Estimated by a model fitted to DFT

According to ML-hybrid DFT (HSE06), the vanadium interstitial neighboring a native oxygen interstitial in baddeleyite-type HfO2 has a binding energy of the complex for Fermi level at the conduction band minimum (positive if bound) of -0.18 eV.